1. Zr$_{11}$GaSnSb$_{5}$ [R3]: ML-r2SCAN elastic tensor component C$_{13}$ 63 GPa
2. Zr$_{6}$Ti$_{6}$MnCrSe$_{4}$ [I4/mmm]: ML-r2SCAN elastic tensor component C$_{13}$ 78 GPa
3. YMg$_{2}$Zn$_{5}$ [I4/mmm]: ML-r2SCAN elastic tensor component C$_{13}$ 53 GPa
4. Ti$_{4}$Co$_{2}$Ga$_{5}$ [P2/m]: ML-r2SCAN elastic tensor component C$_{13}$ 75 GPa
5. Sc$_{4}$Ge$_{2}$C [I4/mmm]: ML-r2SCAN elastic tensor component C$_{13}$ 37 GPa
6. PaC$_{2}$ [P4/nmm]: ML-r2SCAN elastic tensor component C$_{13}$ 109 GPa
7. La$_{2}$Rh$_{4}$GaGe$_{3}$ [P$\bar{4}$m2]: ML-r2SCAN elastic tensor component C$_{13}$ 121 GPa
8. YZrAu [P6$_{3}$/mmc]: ML-r2SCAN elastic tensor component C$_{13}$ 60 GPa
9. Rh$_{4}$Ir$_{2}$SbGe [P4/mmm]: ML-r2SCAN elastic tensor component C$_{13}$ 205 GPa
10. HfTa$_{3}$B$_{4}$ [Pmm2]: ML-r2SCAN elastic tensor component C$_{13}$ 140 GPa
11. Ta$_{2}$NbSi$_{6}$ [C222]: ML-r2SCAN elastic tensor component C$_{13}$ 88 GPa
12. Mg$_{2}$Pt$_{3}$P$_{5}$ [Ibam]: ML-r2SCAN elastic tensor component C$_{13}$ 92 GPa